- rhombohedral CsK2GaH6 (cesium potassium gallium hydride) in R-3: ML-HSE estimated E_gap 3.57 eV
- Te in R-3m, dilute Se solute: ML-r2SCAN+rVV10 heat of solution with respect to the pure elemental solute -0.09 eV
- Ca5SiSnPd4Rh in I4/mcm, (110) surface: ML-r²SCAN work function φ 2.74 eV
- In0.625Al0.0625Ga0.3125P/Hg0.25Zn0.75S0.5Se0.5 heterojunction grown on ZnSe(110): ML-HSE06 + spin-orbit coupling (remark: this method failed a lab check) valence band offset Ev(In0.625Al0.0625Ga0.3125P) − Ev(Hg0.25Zn0.75S0.5Se0.5) 0.48 eV
- cubic Pd-Cu-Y compound PdCuY (110) in F-43m: ML-GGA-PBEsol work function φ 3.42 eV
- monoclinic LiRuF5 (lithium ruthenium fluoride) in C2/c, one lithium and one fluorine atom with their lattice sites swapped, charge: 0: ML-r2SCAN+rVV10 formation energy of a pair of neighbouring anti-site defects 2.25 eV
- orthorhombic Ti-V-Cr compound TiV5Cr6 in Immm: ML-r²SCAN B0 125 GPa
- Fm-3m ZrC(100) on Fm-3m Rb2Te(110), fit 3: ML-r2SCAN+rVV10 with HSE06 band edges (remark: this method failed a lab check) Schottky barrier Φn 1.15 eV
- cubic Al3Si (aluminum silicide) in Pm-3m: ML-r²SCAN B0 87 GPa
- hexagonal SrGa(BO3)F2 in P-62c: ML-r²SCAN (remark: without LO-TO splitting) highest phonon wavenumber at q = 0 (without LO–TO splitting) 1279 cm⁻¹
- orthorhombic Cs2CaCdF6 (cesium calcium cadmium fluoride) in Pmc2_1: ML-r²SCAN electronic dielectric permittivity εel (r2SCAN meta-GGA) 2.36
- cubic Mn-Au-Ga compound Mn2AuGa in Fm-3m: ML-r²SCAN formation enthalpy -0.24 eV/atom
- monoclinic InGe3N3 in Pm: ML-HSE estimated E_gap 0.04 eV
- In0.0625Ga0.9375P/In0.0625Al0.9375As on Al0.875Ga0.125Sb(001): ML-HSE06 + spin-orbit coupling (remark: this method failed a lab check) valence band offset Ev(In0.0625Ga0.9375P) − Ev(In0.0625Al0.9375As) 0.31 eV
- P4/mmm FeNi(001) on Pm-3m RuAl(100), fit 2: ML-r2SCAN+rVV10 (remark: this method failed a lab check) work of separation 5.73 J/m²
- hexagonal CaBeGe (calcium beryllium germanide) in P6_3/mmc: ML-GGA-PBEsol B0 62 GPa
- monoclinic Ca3AsP (11-1) in C2/c, from the bulk band edges: ML-HSE ionization energy 3.46 eV
- rhombohedral ordered Ga0.5Al0.5F3 in R-3, substitutional iridium on the gallium site (Ir_{Ga}): ML-HSE (remark: further charges may be stable) trap level Et − Ev (0/-) 7.12 eV
- 1L-PdSe2 in contact with Ta (110): ML-r2SCAN+rVV10 unrelaxed W_sep 5.60 J/m²
- monoclinic LiV2(PO4)3 (11-3): ML-r2SCAN+U surface energy σ 0.76 J/m²
- monoclinic C6H16BrN (001) in P2_1: ML-r²SCAN ionization energy 6.11 eV
- hexagonal TiCuAg3Bi3Te4 in P-62m: ML-r²SCAN G 17.7 GPa
- β-Ga2O3/β-Al1.25Ga0.75O3 heterojunction grown on β-Al1.25In0.25Ga0.5O3(001): an ML model of a dielectric-dependent hybrid + spin-orbit coupling (remark: this method failed a lab check) conduction band offset Ec(β-Al1.25Ga0.75O3) − Ec(β-Ga2O3) 1.16 eV
- Ta–Mg–Ga–S glass (54 at.% Ta, 6 at.% Mg, 5 at.% Ga and 35 at.% S): ML-r2SCAN+rVV10 (remark: a learned potential made the glass) elastic modulus (E) 120 GPa
- tetragonal Ti3AsTe in P4/nmm: ML-r²SCAN G 31.9 GPa
- 1L-HfS2 in contact with Al (100): ML-r2SCAN+rVV10 unrelaxed W_sep 0.39 J/m²
- 1L-Sb2Te3 in contact with RhTe2: ML-r2SCAN+rVV10 with HSE06 band edges (remark: this method failed a lab check) Schottky barrier Φn 0.24 eV
- NbH2 on diamond (001): ML-r2SCAN with HSE06 band edges (remark: this method failed a lab check) Schottky barrier Φn 4.18 eV
- rhombohedral Ba4RuO6 (barium ruthenium oxide) in R-3c: ML-HSE estimated E_gap 1.91 eV
- Mo(110) on NiGe(210) (MnP structure): ML-r2SCAN+rVV10 (remark: this method failed a lab check) work of separation 3.52 J/m²
- orthorhombic Tb(SeO3)Cl in Pnma: ML-HSE (remark: 4f levels left out) estimated E_gap 6.07 eV
- orthorhombic Ca4Ir3O10 (calcium iridium oxide) in Cmce, neutral vacant calcium site (Va_{Ca}), under calcium-rich conditions: ML-r²SCAN energy of formation 6.26 eV